These calculated values have been blurred a little, so none is exact

Task: estimate the approximate r2SCAN result for interstitial Pd diffusion in HfO2 (space group P21/c) (monoclinic, charge 0).
Answer: migration barrier (within the (1 0 0) plane) 2.5 eV

Task: estimate the approximate r2SCAN result for interstitial Mn diffusion in Al2O3 (space group R-3c) (corundum, charge +3, unpaired electrons: 2) (remark: If the spin changes on the way, to 4 unpaired electrons, the barrier in r2SCAN could be as low as 2.45 eV; In HSE06 the form with 4 unpaired electrons is 0.11 eV lower, and its own barrier is 2.27 eV).
Answer: migration barrier (in all three dimensions) 4 eV

Q: What does approximate HSE06 give for Y replacing a La atom paired with interstitial O in hexagonal La2O3?
A: The ε(+2/0) referenced to the valence band edge is 1 eV.

Q: What does approximate HSE06 give for a complex of Al substituting for Si and C on the Si sublattice at nearest-neighbour separation in β-Si3N4?
A: The neutral binding energy is 0.82 eV.

Task: estimate the approximate HSE06 result for the O_Se-P_Se complex in 2H-WSe2.
Answer: complex binding energy for total charge 0 -0.12 eV

Q: What does approximate HSE06 give for a nearest-neighbor pair of a sodium atom at an interstitial site and a carbon atom occupying a silicon site in α-quartz SiO2 (remark: C_Si–Na_i can rearrange into a lower defect)?
A: The binding energy of the complex formed via C_Si(+1) + Na_i(+1) → C_Si–Na_i(+2) is 0.25 eV.

Task: estimate the approximate HSE06 result for the F_O substitutional defect immediately neighbouring N substituting for O in zircon-type HfSiO4.
Answer: transition level above valence band (+1/0) 2.33 eV

Q: What does approximate HSE06 give for Hf on Y's site next to Hf on Y's site in bixbyite Y2O3?
A: The charge-conserving binding energy for Hf_Y(0) + Hf_Y(+1) → Hf_Y–Hf_Y(+1) is -0.05 eV.

Task: estimate the approximate r2SCAN result for Fe hopping via vacancies in AlAs (space group F-43m) (zinc-blende, on Al's site, paired with a vacancy of Al, charge -3, unpaired electrons: 5).
Answer: energy barrier for diffusion (excluding formation) (in all three dimensions) 1.7 eV

Task: estimate the approximate HSE06 result for the nearest-neighbour configuration of F on the O sublattice and the Mg-on-Zn substitution in wurtzite ZnO.
Answer: binding energy, neutral complex from neutral partners -0.11 eV

Task: estimate the approximate HSE06 result for the O_N-H_i pair in c-BN.
Answer: binding energy (positive if they attract) (Fermi level at mid-gap) 0.22 eV

Task: estimate the approximate HSE06 result for a complex of N on the As site and Se substituting for As in zinc-blende GaAs.
Answer: complex binding energy with E_F at mid-gap -0.12 eV

Task: estimate the approximate HSE06 result for the Ta-on-Mo substitution with the V_S defect as its nearest neighbour in 2H-MoS2 (space group P63/mmc).
Answer: binding energy (positive if they attract) (between neutral defects) 0.07 eV

Task: estimate the approximate HSE06 result for W replacing a Hf atom paired with the Zr vacancy in Hf0.5Zr0.5O2 in hafnia's polar orthorhombic form, with Hf and Zr in alternate (001) planes (remark: some electrons of W_Hf–v_Zr(-7) may be the host's own; W_Hf–v_Zr(-7) may not be converged; some electrons of W_Hf(-3) may be the host's own; v_Zr can rearrange into a lower defect; a level of W_Hf–v_Zr may be missing).
Answer: binding energy of the complex formed via W_Hf(-3) + v_Zr(-4) → W_Hf–v_Zr(-7) -1.22 eV

Q: What does approximate HSE06 give for As replacing a C atom in C (space group Fd-3m)?
A: The ε(+1/0) measured down from the conduction band edge is 0.1 eV.

Q: What does approximate HSE06 give for a vacancy on the O site paired with the Si vacancy in ZrSiO4 (space group I41/amd) (remark: the host may rearrange around v_O–v_Si(+1); v_O–v_Si can rearrange into a lower defect; the host may rearrange around v_Si(-1); v_Si can rearrange into a lower defect)?
A: The binding energy (positive if they attract) (v_O(+2) + v_Si(-1) → v_O–v_Si(+1)) is 3.99 eV.

Q: What does approximate HSE06 give for Cu migration by the interstitial mechanism in CaF2 (space group Fm-3m) (fluorite-type, charge +1)?
A: The migration barrier (in all three dimensions) is 1.78 eV.

Q: What does approximate HSE06 give for Ag on Cd's site next to Cl on Te's site in zinc-blende CdTe?
A: The binding energy with the Fermi level at mid-gap is 0.8 eV.

Task: estimate the approximate HSE06 result for In replacing a Si atom next to S replacing a Si atom in silicon.
Answer: complex binding energy, In_Si(-1) + S_Si(+2) → In_Si–S_Si(+1) 1.45 eV

Q: What does approximate HSE06 give for Ge on Ga's site next to S on O's site in monoclinic Ga2O3 (remark: Ge_Ga–S_O(+5) may not be converged; the host may rearrange around Ge_Ga–S_O(+5); S_O(+4) may not be converged; the host may rearrange around S_O(+4))?
A: The binding energy (positive if they attract) (Ge_Ga(+1) + S_O(+4) → Ge_Ga–S_O(+5)) is -1.36 eV.

Task: estimate the approximate HSE06 result for the Ga_Sn-Y_Sn pair in romarchite (SnO).
Answer: (+2/0) level measured from the valence band maximum 0.63 eV

Task: estimate the approximate r2SCAN result for interstitial C in the +4 charge state in GeO2 (α-quartz) (remark: r2SCAN's barrier changed by +0.40 eV from the smaller supercell to the larger, so it may not be converged in the cell's size; In r2SCAN a form with the displaced host atom further from the guest, or the host further rearranged, lies up to 0.3 eV below the lowest compact form).
Answer: migration barrier (in all three dimensions) 1.54 eV

Task: estimate the approximate r2SCAN result for Ge_Al bound to a nearest-neighbour Al vacancy carrying total charge -2 in wurtzite AlN.
Answer: migration enthalpy (within the (0 0 1) plane) 2.55 eV

Task: estimate the approximate r2SCAN result for the Ga_Zn–V_Zn complex in the -1 charge state in zinc-blende ZnTe.
Answer: rate-limiting migration barrier (in all three dimensions) 2.13 eV